ML estimates for real and hypothetical materials (not first-principles results):

Q: What does ML-r²SCAN give for Y₃Mg₂ (I4/mmm)?
A: The elastic constant (C12) is 28 GPa.

Q: What does ML-r²SCAN give for Al₇Ga₇MoPd (P-1)?
A: The sunlight absorbed by an opaque piece is 32.4 %.

Q: What does ML-r2SCAN+U and HSE06 give for Sr₃Mo₂HfO₉ (C2)?
A: The size of hydrostatic d is 1.05 pC/N.

Q: What does ML-r2SCAN+U give for Mn₂Fe₃Sn(VO₄)₆ (P1)?
A: The magnetisation is 0.225 T.